Estimates for ideal, clean interfaces

- I4/mcm Mo5Si3(100)/P4/mmm K2PdCl4(001) interface: ML-estimated r2SCAN+rVV10 (remark: this method failed a lab check: work of separation) work per unit area to separate the interface into two free surfaces 1.6 J/m^2
- Pmn2_1 WTe2(001)/Cmce LaOS(110) interface: ML-estimated r2SCAN+rVV10 (remark: this method failed a lab check: work of separation) work per unit area to separate the interface into two free surfaces 0.5 J/m^2
- P2_13 RhSi(111)/Cmcm InVO4(010) interface: ML-estimated r2SCAN+rVV10 (remark: this method failed a lab check: work of separation) work per unit area to separate the interface into two free surfaces 1.6 J/m^2
- Fd-3m LaPt2(110) on Fm-3m CeO2(110): ML-estimated r2SCAN+rVV10 (remark: this method failed a lab check: work of separation) work per unit area to separate the interface into two free surfaces 2.3 J/m^2